Estimates from a network trained on simulations for known or invented materials.

We ran ML-BEEF-vdW, on RPBE's structures on the (10-1) facet of yttrium iron oxide Y4Fe2O9 [P21/c] and found that its CO adsorption energy (BEEF-vdW) is -0.5 eV. When a lithium-on-zinc substitution in BeZnSi2As4 [I-4] is calculated with ML-hybrid DFT (HSE06) (remark: further charges may be stable), the (0/1−) defect level above the top of the valence band is 0.0 eV. We ran ML-r2SCAN+rVV10 with HSE06 band edges on the selenium vacancy in PbGe3Se4 [Pmn21] (at the chemical potential limit most favorable to the defect) (remark: further charges may be stable) and found that its formation energy ΔE_f with the Fermi level at the center of the bandgap is 1.6 eV. When an iron-on-copper substitution in La3CuGeS7 [P63] (at the chemical potential limit most favorable to the defect) is calculated with ML-r2SCAN with HSE06 band edges (remark: further charges may be stable), the formation energy ΔE_f with the Fermi level at the center of the bandgap is 0.4 eV.